Machine-learning estimates, not calculations

ML-predicted r2SCAN+rVV10 run on HgIn(01-12) (R-3m)/LiZn(110) (Fd-3m) stack finished: interface separation energy = 1.6 J/m^2